Properties predicted by machine learning

## amorphous Zr–Pd–N (56 at.% Zr, 5 at.% Pd and 39 at.% N)
ML-r²SCAN results
remark: a learned potential made the glass
formation energy: -1.30 eV/atom

## zirconium disulfide monolayer/zirconium silicon telluride interface
ML-r2SCAN+rVV10 with HSE06 band edges results
remark: this method failed a lab check
electron barrier: 0.29 eV

## Sr3AlP3S [Fmm2]
ML-r2SCAN+rVV10 results
estimated band gap: 1.26 eV

## Rb4LiSn8SI3Cl16 [P1]
ML-HSEsol results
electronic permittivity: 4.03